Formula & Theory & Remark & Estimated optical band gap (Tauc) [eV] \\
\hline
melt-quenched amorphous Si–Zr–B–O (22.41 at.% Si, 10.37 at.% Zr, 0.67 at.% B and 66.56 at.% O) & ML-r2SCAN with HSE06's shift & a learned potential made the glass; this method failed a lab check & 5.85 \\